Approximate values: calculated results with some random noise added.

In the approximate r2SCAN (Ansatz, on a learned potential's structure, mesh ang: 32) description of the Ru (11-21) grain boundary with O at interstitial site 2, the grain boundary segregation energy per defect is about -0.6 eV.
Based on approximate r2SCAN (Ansatz, on a learned potential's structure, grain ang: 15, mesh ang: 24, relaxed ang: 11), the grain boundary segregation energy per defect for a Σ11(332) grain boundary in Ir with Cl for its roomy atom and Cl for its tight atom is estimated at -2.7 eV.
When the S-doped Cu Σ5(210) GB (interstitial site 1 + loose-site substitution) is treated with approximate r²SCAN, the grain boundary segregation energy per defect is about -0.97 eV.
Entry for W Σ27(552) GB (form 2) + F_W (loose site) + H_W (tight site): approximate r2SCAN (Ansatz, on a learned potential's structure, mesh ang: 32) grain boundary segregation energy per defect = about -0.88 eV.
The grain boundary segregation energy per defect for a Σ9(114) grain boundary in Mo with S for its roomy atom, according to approximate r2SCAN (VASP, on a learned potential's structure, cutoff ev: 450, mesh ang: 32, semicore: True), is about -1.21 eV.
Within the approximate r²SCAN approximation, the grain boundary segregation energy per defect for the second form of the Σ11(332) GB in rhodium with an interstitial sulfur impurity in cavity 1 (2-fold simulation cell) takes the value -2.4 eV.
Within approximate r2SCAN (Ansatz, on a learned potential's structure, coarse mesh), the grain boundary segregation energy per defect for a Σ19(331) grain boundary in Cu with substitutional S at the loose site (2-fold supercell) comes to about -0.52 eV.
We report the approximate r²SCAN grain boundary segregation energy per defect for the Σ9(114) Mo GB co-doped with C at interstitial position 1 and O replacing the Mo atom with the large local volume as about -0.97 eV.
The approximate r2SCAN (VASP, on a learned potential's structure, cutoff ev: 450, mesh ang: 32, semicore: True) functional places the grain boundary segregation energy per defect for a (11-23) grain boundary in Ru with C in hole 2 and its roomy atom taken out and O for its tight atom at -1.59 eV.
The table lists the approximate r2SCAN (Ansatz, on a learned potential's structure, mesh ang: 48) grain boundary segregation energy per defect for the Ru (11-24) grain boundary with C at interstitial site 2 as about -1.63 eV.
For reference, the approximate r2SCAN (VASP, on a learned potential's structure, coarse mesh) grain boundary segregation energy per defect for the Ru (21-30) grain boundary with C at interstitial site 1 is about -1.6 eV.
Turning to the Rh Σ11(113) grain boundary with F at interstitial site 1 and F substituted at the loose site, the approximate r2SCAN (Ansatz, relaxing) grain boundary segregation energy per defect amounts to -2.50 eV.
The approximate r2SCAN (VASP, on a learned potential's structure, cutoff ev: 450, mesh ang: 32, semicore: True) value of the grain boundary segregation energy per defect for the Σ13(510) boundary of Mo with C occupying interstitial position 1 is -2.21 eV.
In the case of Ru GB (11-21) with interstitial impurities (O at site 1, C at site 3), the grain boundary segregation energy per defect from approximate r2SCAN (VASP, on a learned potential's structure, coarse mesh) is about -0.11 eV.
In approximate LDA (Quantum ESPRESSO, on a learned potential's structure), the grain boundary segregation energy per defect associated with a Σ9(114) grain boundary in Mo with substitutional O at the loose site is about -2.39 eV.
For the grain boundary segregation energy per defect of a Σ = 7 (123) CSL boundary in molybdenum (cell multiplied by 2) with S inserted at interstitial position 1 and O in place of the tightly packed Mo atom, approximate r²SCAN yields -2.38 eV.
